Machine-learning estimates, not calculations

formula	functional	remark	result
Pnma MoGe₂ (001)/P6/mmm SrPd₅ (10-10) stack	ML-predicted r²SCAN+rVV10	-	interface separation energy 3.67 J/m^2
R-3m Pt₃Te₄ (0001)/Im-3m Ta (111) stack	ML-predicted r²SCAN+rVV10	-	interface separation energy 2.34 J/m^2
Tl (0001)/diamond-type C (001) stack	ML-predicted r²SCAN+rVV10	this method failed its lab check	work of interfacial separation per unit area 1.15 J/m^2
RuAl (110)/Bi₂O₃ (−101) stack	ML-predicted r²SCAN+rVV10	this method failed a lab check: a work of adhesion's change between two substrates	work of interfacial separation per unit area 1.51 J/m^2
P2₁/c Sr₂B₂O₅ (001)/P4/nmm NdOBr (001) stack	ML-predicted r²SCAN+rVV10	-	interface separation energy 0.34 J/m^2
P6₃/mmc Nd (0001)/P2₁3 FeSi (100) stack	ML-predicted r²SCAN+rVV10	this method failed a lab check: work of separation	interface separation energy 3.41 J/m^2
Fd-3m YIr₂ (110)/P2₁/c Bi₂O₃ (10-1) stack	ML-predicted r²SCAN+rVV10	this method failed a lab check: work of separation	interface separation energy 1.7 J/m^2
Pnnm Ti₂Se (010)/R-3m Al₄C₃ (0001) stack	ML-predicted r²SCAN+rVV10	this method failed a lab check: work of separation	interface separation energy 1.78 J/m^2
Ag(001) on MoN(0001) (δ-MoN structure)	ML-predicted r²SCAN+rVV10	this method has passed no lab check, and failed one on pairs that react	work of interfacial separation per unit area 1.87 J/m^2
P6₃/mmc PtSn (10-10)/P6₃mc MoN (11-20) stack	ML-predicted r²SCAN+rVV10	-	interface separation energy 2.1 J/m^2
Ce (001)/TiC (001) stack	ML-predicted r²SCAN+rVV10	this method has passed no lab check, and failed one on pairs that react	work of interfacial separation per unit area 2.36 J/m^2
CoAl (110)/RhSi (110) stack	ML-predicted r²SCAN+rVV10	this method has passed no lab check, and failed one on pairs that react	work of interfacial separation per unit area 3.34 J/m^2